Predictions of a model fitted to DFT for possibly hypothetical materials (not simulated directly):

Task: estimate the ML-r2SCAN+rVV10 with HSE06 band edges result for a bismuth(0001)/zirconium silicate (101) stack.
Answer: electron barrier 3.5 eV

Task: estimate the ML-r²SCAN result for a Ti6Ru7Zr(10-11) slab (R-3).
Answer: surface energy 2.9 J/m²

Q: What does ML-r2SCAN+rVV10 with HSE06 band edges give for Fm-3m Mg2Sn(111) on P31c Si3N4(10-10), fit 2?
A: The valence offset (film less substrate) is 2.8 eV.

Task: estimate the ML-HSE result for K4BaSnSb2H2 (P21).
Answer: predicted band gap 1.5 eV

Task: estimate the ML-r²SCAN result for La9Ti18BiO48 (Immm).
Answer: predicted band gap 0.9 eV

Task: estimate the ML-r²SCAN result for a TiMo2B2(211) slab (P4/mbm).
Answer: work function 4.3 eV

Task: estimate the ML-r2SCAN+rVV10 result for Ba2PoF2 (I4/mmm).
Answer: hole mass 0.7 m_e

Task: estimate the ML model of a dielectric-dependent hybrid + SOC result for the sodium tantalate/Y0.5Bi0.5Al0.25Sc0.75O3 heterojunction grown on GdScO3(001) (remark: this method failed a lab check).
Answer: hole barrier from the first layer into the second -1.0 eV